In place of calculations or measurements, all entries below give a machine-learned model's estimate of what the named method would yield. Some random noise has been added.

The short answer is that the surrogate r2SCAN relaxed interfacial work of separation for the Sn(100)/AlF3(11-20) (rhombohedral trifluoride structure) junction incorporating Cl at an areal density of 5.8 nm^-2 (remark: not checked against measurements) is about 0.10 J/m2.
Checked the surrogate HSE06 pair binding strength (energy by which the neutral pair lies below its separate neutral constituents) for one B atom adsorbed on the sheet in the first coordination shell of substitutional Pd on the Mo site in monolayer MoS2 and got 3.62 eV.
[surrogate r2SCAN+rVV10] The work of adhesion (energy per area to part the interface into relaxed surfaces, leaving the impurity where the energy is lower) for a film of Bi(0001) on MnP-type NiSi(011) with Al impurities at 6.8e14 cm⁻² at the interface (remark: this method has passed no lab check, and failed one on pairs that react) is 1.21 J/m².
The surrogate HSE06 value of the neutral binding energy (referenced to the two isolated neutral defects, positive if pairing is favoured) for the Ge vacancy next to the Zn_i defect in Ge (Fd-3m) is 3.8 eV.
Entry for a film of Ru(0001) on rhombohedral perovskite-type LaAlO3(10-10) with 5.0 atoms of H per square nanometre at the interface (remark: this method failed a lab check: a work of adhesion's change between two substrates): surrogate r2SCAN+rVV10 work of separation = 1.1 J/m².
Q: What is the surrogate HSE06 complex binding energy (sum of the two neutral formation energies minus that of the neutral pair) for the Zn interstitial directly beside a single Mn atom replacing Al in AlN (P63mc)? A: 2.6 eV.
The surrogate r2SCAN+rVV10 data give the work of adhesion (energy per area to part the interface into relaxed surfaces, leaving the impurity where the energy is lower) for Pd(111) on Nb2O5(111) (B-type pentoxide structure) with Mg at 0.33 monolayer coverage between them (remark: this method failed a lab check: a work of adhesion's change between two substrates) as about 2.2 J/m².
Surrogate HSE06 puts the pairwise binding energy for interstitial Li paired with F at a site normally held by Ge at nearest-neighbour distance in Ge (Fd-3m) (remark: all defects neutral) at 1.5 eV.
Within the surrogate HSE06 approximation, the pair dissociation energy (energy needed to split the neutral pair into isolated neutral defects) for La at a site normally held by Ga paired with an empty Ga lattice site at nearest-neighbour distance in zinc-blende GaSb takes the value 1.4 eV.
Note that the surrogate r2SCAN segregation energy (final minus initial energy as the dopant leaves the semiconductor interior for the best interface site) for an interstitial Mo atom located at the Ge(001)/Ir2Si (Co2Si type) boundary (remark: an idealized interface) is about -3.1 eV.
Using surrogate HSE06, we find that the pair binding strength (energy by which the neutral pair lies below its separate neutral constituents) for HfO2 (Pca21) with a single Si atom replacing Hf sitting right next to substitutional H on the O site is 0.72 eV.
[surrogate r2SCAN+rVV10] The relaxed separation work (lower of the values for leaving the impurity on the film or on the substrate) for Ti(0001) on rock salt-type ScN(001) with 4.0e14 atoms/cm² of F between them (remark: this method failed its lab check) is 2.2 J/m2.
Entry for a pair of adjacent defects in HfSiO4 (I41/amd) comprising one O atom in an interstitial position and substitutional Na on the Hf site: surrogate HSE06 pairing energy (isolated neutral defects minus neutral pair, positive if bound) = 2.2 eV.
Evaluating the interfacial work of separation for Pt3Sn(111)/rock salt-type TiC(001) with H impurities at 9.3e14 cm⁻² between film and substrate (remark: not checked against measurements) with surrogate r2SCAN gives 1.2 J/m².
Surrogate r2SCAN | Cr(110) on A-type sesquioxide-type La2O3(0001) with Cl at 3.7 atoms per nm² where the two meet (remark: not checked against measurements) | separation energy per unit area (after relaxation, impurity kept on the side that minimizes the energy) | 0.7 J/m²
With the surrogate HSE06 functional, the complex binding energy (sum of the two neutral formation energies minus that of the neutral pair) for the B-on-Ga substitution and the Mn-on-Ga substitution on neighbouring sites in GaN (P63mc) works out to 0.6 eV.
According to surrogate HSE06, the neutral-pair binding energy for an extra Ti atom between lattice sites next to one Ni atom in an interstitial position in SnO2 (P42/mnm) equals 0.4 eV.
